Machine-learning estimates, not calculations

Task: estimate the ML-estimated HSE06 result for the nearest-neighbour configuration of the Cd_Zr substitutional defect and the Nb-on-Zr substitution in monoclinic ZrO2.
Answer: binding energy (positive if they attract) (Fermi level at the conduction band's bottom) -0.25 eV

Task: estimate the surrogate HSE06 result for one K atom in an interstitial position immediately neighbouring one Sc atom in place of a host Si atom in orthorhombic Si2N2O.
Answer: binding energy (positive if they attract) (Sc_Si(-1) + K_i(+1) → Sc_Si–K_i(0)) 1.13 eV

Q: What does estimated HSE06 give for a complex of C occupying one Si site and Sr occupying one C site at nearest-neighbour separation in 4H-SiC?
A: The complex binding energy with E_F at mid-gap is 2.63 eV.

Task: estimate the ML-estimated HSE06 result for the Na_Ga-Ni_i pair in wurtzite GaN in P63mc.
Answer: binding energy associated with Na_Ga(-1) + Ni_i(+1) → Na_Ga–Ni_i(0) 2.58 eV

Q: What does ML-predicted HSE06 give for a nearest-neighbor pair of a Sc_Si substitution and F substituting for O in quartz (SiO2) in P3221?
A: The binding energy for E_F pinned at mid-gap is 2.47 eV.

Task: estimate the ML-HSE06 result for the Ti_Hf-Mn_i complex in monoclinic HfO2.
Answer: neutral-state association energy 0.69 eV

Task: estimate the ML-HSE06 result for Hf on the Al site beside As substituting for N in wurtzite AlN (remark: shallow levels aren't counted).
Answer: +1/0 level, VBM-referenced 4.57 eV

Task: estimate the estimated HSE06 result for the Ta_Al-Zr_Al complex in α-Al2O3.
Answer: energy lowering upon pairing, Ta_Al(-1) + Zr_Al(-1) → Ta_Al–Zr_Al(-2) 2.07 eV